Machine-learning estimates, not calculations

ML-estimated HSE06 gives an As_Hf substitution paired with W on the Zr site in Hf0.5Zr0.5O2 in hafnia's polar orthorhombic form, with Hf and Zr in alternate (001) planes (remark: shallow levels aren't counted) a transition level below conduction band (+1/0) of 2.3 eV.
estimated HSE06 gives the 1NN complex of an interstitial N atom with one Be atom in an interstitial position in wurtzite AlN a charge-conserving binding energy for Be_i(+2) + N_i(0) → Be_i–N_i(+2) of 1 eV.